A fitted model's guesses for materials that may not exist (not simulated directly).

an orthorhombic ruthenium diphosphide (010)/antiferroelectric orthorhombic lead hafnate (001) junction, fit 2 was studied in ML-r²SCAN+rVV10 with HSE06 band edges, where its valence band offset (RuP$_2$ relative to PbHfO$_3$) equals 1.4 eV. P42/nmc ZrO2(001) on Fm-3m LaSb(100) was studied in ML-r²SCAN+rVV10 with HSE06 band edges, where its valence band offset (ZrO$_2$ relative to LaSb) equals -4.6 eV. a trigonal thulium oxysulfide (01$\bar{1}$1)/monoclinic niobium pentoxide (100) junction was studied in ML-r²SCAN+rVV10 with HSE06 band edges (remark: 4f levels left out), where its valence band offset (Tm$_2$O$_2$S relative to Nb$_2$O$_5$) equals 2.0 eV. P63/mmc MoSe2(0001) on I-42m Cu2CdSiTe4(001) was studied in ML-r²SCAN+rVV10 with HSE06 band edges, where its valence band offset (MoSe$_2$ relative to Cu$_2$CdSiTe$_4$) equals -0.7 eV.